Machine-learning estimates, not calculations

compound	symmetry	case	functional	result
monoclinic hafnium zirconium oxide HfZrO₄	Pc	Ge–Sc complex (GeZr–ScHf), an ordered alloy	ML-estimated hybrid DFT (HSE06)	binding energy (positive if they attract) (Ge_Zr(0) + Sc_Hf(-1) → Ge_Zr–Sc_Hf(-1)) 0.13 eV
diamond cubic Si	Fd-3m	interstitial Ni next to interstitial Ni	ML-estimated hybrid DFT (HSE06)	binding energy (positive if they attract) (Fermi level at mid-gap) 0.12 eV
α-quartz SiO2	P3221	Fe on Si's site next to P on O's site	ML-predicted hybrid DFT (HSE06)	binding energy (positive if they attract) (between neutral defects) 3.15 eV
ferroelectric orthorhombic HfO₂	-	Mg–O complex (MgHf–OHf)	surrogate hybrid DFT (HSE06)	binding energy (positive if they attract) (Mg_Hf(0) + O_Hf(+1) → Mg_Hf–O_Hf(+1)) 1.49 eV
C	Fd-3m	B on C's site next to a vacancy of C	ML-hybrid DFT (HSE06)	binding energy (positive if they attract) (between neutral defects) 3.88 eV
m-ZrO₂	-	Ge–Si complex (GeZr–SiO)	surrogate hybrid DFT (HSE06)	binding energy (positive if they attract) (Ge_Zr(0) + Si_O(+4) → Ge_Zr–Si_O(+4)) 2.69 eV
alpha-Al₂O₃	-	F–Na complex (Fᵢ–Naᵢ)	estimated hybrid DFT (HSE06)	binding energy (positive if they attract) (between neutral defects) 7 eV
CuAu-type InGaAs₂	-	Sc–Sc complex (ScGa–ScGa), an ordered alloy	ML-hybrid DFT (HSE06)	binding energy (positive if they attract) (Fermi level at the valence band's top) -0.03 eV
wurtzite AlN	-	C–Li complex (Cᵢ–Liᵢ)	estimated hybrid DFT (HSE06)	binding energy (positive if they attract) (C_i(+2) + Li_i(+1) → C_i–Li_i(+3)) -0.66 eV
wurtzite GaN	P6₃mc	Nb–Si complex (NbGa–SiGa)	ML-hybrid DFT (HSE06)	binding energy (positive if they attract) (Nb_Ga(0) + Si_Ga(+1) → Nb_Ga–Si_Ga(+1)) 0.13 eV
4H-SiC	-	Al–Cl complex (Al(C)–Clᵢ)	surrogate hybrid DFT (HSE06)	binding energy (positive if they attract) (Fermi level at mid-gap) 1.25 eV
wurtzite ZnO	-	I–Ta complex (IO–TaZn)	estimated hybrid DFT (HSE06)	binding energy (positive if they attract) (Fermi level at mid-gap) -1.46 eV
2H-MoS₂	-	C–Fe complex (CS–FeMo)	ML-predicted hybrid DFT (HSE06)	binding energy (positive if they attract) (C_S(-1) + Fe_Mo(0) → C_S–Fe_Mo(-1)) 0.04 eV
sphalerite ZnSe	-	Na–vacancy complex (NaZn–VZn)	surrogate hybrid DFT (HSE06)	binding energy (positive if they attract) (Fermi level at mid-gap) -0.47 eV
hexagonal La₂O₃	-	As–Cl complex (AsO–ClO)	surrogate hybrid DFT (HSE06)	binding energy (positive if they attract) (As_O(-1) + Cl_O(0) → As_O–Cl_O(-1)) 0.47 eV
tetragonal SrTiO₃	I4/mcm	Mn–H complex (Mn(Sr)–Hᵢ)	ML-predicted hybrid DFT (HSE06)	binding energy (positive if they attract) (Fermi level at the host's own trapped hole's level) 0.31 eV
zincblende InP	F4̄3m	vacancy–Cu complex (Va(In)–Cuᵢ)	ML-predicted hybrid DFT (HSE06)	binding energy (positive if they attract) (Fermi level at the conduction band's bottom) 1.82 eV
rhombohedral perovskite LaAlO₃	-	Na–Si complex (NaLa–SiAl)	surrogate hybrid DFT (HSE06)	binding energy (positive if they attract) (Na_La(0) + Si_Al(+1) → Na_La–Si_Al(+1)) 0.14 eV
zincblende ZnTe	-	Br–Ni complex (Br(Te)–Niᵢ)	surrogate hybrid DFT (HSE06)	binding energy (positive if they attract) (between neutral defects) 0.25 eV
zincblende GaAs	F4̄3m	B–P complex (BGa–PAs)	ML-estimated hybrid DFT (HSE06)	binding energy (positive if they attract) (B_Ga(0) + P_As(0) → B_Ga–P_As(0)) -0.12 eV
tetragonal ZrSiO₄	I4₁/amd	Hf–vacancy complex (HfSi–VZr)	estimated hybrid DFT (HSE06)	binding energy (positive if they attract) (Hf_Si(0) + v_Zr(-2) → Hf_Si–v_Zr(-2)) 0.91 eV
tetragonal GeO₂	-	Sr–vacancy complex (SrGe–VGe)	estimated hybrid DFT (HSE06)	binding energy (positive if they attract) (Sr_Ge(0) + v_Ge(0) → Sr_Ge–v_Ge(0)) 3.21 eV
beta-Ga₂O₃	-	Mo–K complex (Mo(Ga)–Kᵢ)	ML-hybrid DFT (HSE06)	binding energy (positive if they attract) (Mo_Ga(0) + K_i(+1) → Mo_Ga–K_i(+1)) 0.11 eV
zincblende AlAs	F4̄3m	vacancy–H complex (Va(Al)–Hᵢ)	ML-estimated hybrid DFT (HSE06)	binding energy (positive if they attract) (v_Al(-1) + H_i(-1) → v_Al–H_i(-2)) 1.8 eV